Machine-learning estimates, not calculations

diamond cubic Si [Fd-3m], O_Si-Zn_Si complex by ML-predicted HSE06 → binding energy (positive if they attract) (Fermi level at mid-gap) 2.76 eV
zinc-blende BAs, vacancy on the boron site beside tin on the boron site by ML-predicted HSE06 → binding energy (Fermi level at the conduction band's bottom) 1.82 eV
wurtzite AlN [P63mc], Cl at a site normally held by N and the La_Al substitutional defect side by side by ML-predicted HSE06 → binding energy for all-neutral constituents 0.6 eV
InGaZnO4 [P2/m], nearest-neighbour pair of the As_Zn substitutional defect and interstitial Mn, an ordered alloy by ML-predicted HSE06 → binding energy (positive if they attract) (As_Zn(+3) + Mn_i(+3) → As_Zn–Mn_i(+6)) -2.22 eV
bixbyite In$_{2}$O$_{3}$, interstitial vanadium next to N on the O site by ML-predicted HSE06 (remark: shallow levels aren't counted) → (4+/2+) level's depth below the conduction band minimum 2.02 eV
Y2O3, Cl_O–V_O complex carrying total charge +3, bixbyite by ML-predicted HSE06 → migration barrier 1.8 eV
cubic AlAs, Cu on Al's site next to Si on Al's site by ML-predicted HSE06 (remark: shallow levels aren't counted) → transition level above valence band (+1/0) 0.09 eV
3C-SiC, Cl-on-C substitution and substitutional O on the Si site side by side by estimated HSE06 (remark: shallow levels aren't counted) → transition level above valence band (+2/+1) 1.57 eV
anatase TiO2 [I41/amd], C replacing an O atom next to a Cu_Ti substitution by estimated HSE06 → binding energy (positive if they attract) (between neutral defects) 6.98 eV
zinc-blende GaAs, 0 state of mobile interstitial O by surrogate r2SCAN → migration barrier 1.91 eV
HfO2 [Pca21], Pd(i), q = +2, polar orthorhombic by estimated r2SCAN → migration barrier 2.56 eV
C [Fd-3m], migration of interstitial Nb, diamond-cubic, charge 0 by ML-estimated r2SCAN → migration barrier 2.89 eV
cubic BN, Ca substituting for B adjacent to Fe substituting for B by ML-predicted HSE06 → fixed-charge binding energy for Ca_B(-1) + Fe_B(0) → Ca_B–Fe_B(-1) 0.32 eV
Hf0.5Zr0.5O2 in hafnia's polar orthorhombic form, with Hf and Zr in alternate (001) planes, 1NN complex of a single W atom replacing Hf with substitutional Ti on the Zr site by estimated HSE06 → binding energy (positive if they attract) (Ti_Zr(+1) + W_Hf(+2) → Ti_Zr–W_Hf(+3)) 0.07 eV
SiGe, ordered as zinc blende (the real alloy is random), 0 state of Cr atom at an interstitial site by surrogate HSE06 → hopping barrier for long-range diffusion 0.82 eV
β-Ga2O3, O on the Ga site paired with substitutional P on the Ga sublattice by estimated HSE06 (remark: shallow levels aren't counted) → depth of the 0/-1 level below the CBM 0.48 eV
B4 ZnO, 1NN complex of Cu occupying one Zn site with one C atom in an interstitial position by ML-estimated HSE06 (remark: shallow levels aren't counted) → transition level below conduction band (+1/0) 0.81 eV
β-Si3N4, interstitial Be atom adjacent to a vacant N site by surrogate HSE06 (remark: shallow levels aren't counted) → E(-2/-3) − E_VBM 5.43 eV
α-quartz SiO2 [P3221], Sr at a site normally held by Si and Sn at a site normally held by Si side by side by ML-HSE06 (remark: shallow levels aren't counted) → ε(+2/+1) measured down from the conduction band edge 7.24 eV
α-Al2O3, 1NN complex of the Lu_Al substitutional defect with Sc substituting for Al by surrogate HSE06 → binding energy (positive if they attract) (between neutral defects) 0.09 eV
monoclinic ZrO2, Cu_Zr-Ti_Zr pair by ML-predicted HSE06 → binding energy (positive if they attract) (between neutral defects) 0.33 eV
LaAlO3, 0 state of Cd interstitial, rhombohedral by ML-estimated r2SCAN → activation energy for migration 1.05 eV
cubic InP [F-43m], N interstitial and Si on the In sublattice side by side by estimated HSE06 (remark: shallow levels aren't counted) → +1/0 ionization level above the VBM 0.4 eV
orthorhombic Si2N2O, Fe on Si's site next to interstitial N by ML-HSE06 → fixed-charge binding energy for Fe_Si(-1) + N_i(-1) → Fe_Si–N_i(-2) -0.31 eV